Output of a DFT surrogate for materials that may not exist (not simulated directly).

[ML-r2SCAN+U] CaHf₃Mn₄Se₈O₄ [C2/m, monoclinic]: density of states effective mass for electrons = 2.63 m_e
[ML-r2SCAN+rVV10] HfW₃Cl₁₀ [R3̄, rhombohedral]: density of states effective mass for electrons = 16.0 m_e
[ML-r2SCAN+rVV10] LiZrPtTl [F-43m]: density of states effective mass for electrons = 4.3 m_e
[ML-r2SCAN+rVV10] Ba₂MnCoO₂Te₂ [P3m1, trigonal]: density of states effective mass for electrons = 4.6 m_e
[ML-r2SCAN+rVV10] Tl2CeH6 [R-3]: density of states effective mass for electrons = 25.2 m_e
[ML-DFT-r2SCAN] Y₂MgTe₄ [Pnma, orthorhombic]: density of states effective mass for electrons = 0.86 m_e
[ML-DFT-r2SCAN] SrTi(AsO4)2 [P-3]: density of states effective mass for electrons = 7.2 m_e
[ML-DFT-r2SCAN] LiRhSiO₄ [P4̄3m, cubic]: density of states effective mass for electrons = 3.8 m_e
[ML-DFT-r2SCAN] Fr4Rb2Zr3S9 [P21]: density of states effective mass for electrons = 2.33 m_e
[ML-r2SCAN+U] Y₃Ga₂Cu₃W₂O₁₅ [F4̄3m, cubic]: density of states effective mass for electrons = 4.7 m_e
[ML-DFT-r2SCAN] glaserite-type K₃NaCr₂O₈: density of states effective mass for electrons = 10.8 m_e
[ML-r2SCAN+rVV10] SrSb₂Te₄ [Cmcm, orthorhombic]: density of states effective mass for electrons = 0.30 m_e
[ML-DFT-r2SCAN] CaZn₂BeO₄ [I4/mmm, tetragonal]: density of states effective mass for electrons = 0.35 m_e
[ML-DFT-r2SCAN] La₂InAlO₆ [P2₁/c, monoclinic]: density of states effective mass for electrons = 0.55 m_e
[ML-r2SCAN+rVV10] Y₃Mg₇Mn₂₁S₃₃ [Fdd2, orthorhombic]: density of states effective mass for electrons = 2.64 m_e
[ML-r2SCAN+rVV10] C₃₂H₁₆I₂As₈Sn [P1̄, triclinic]: density of states effective mass for electrons = 3.1 m_e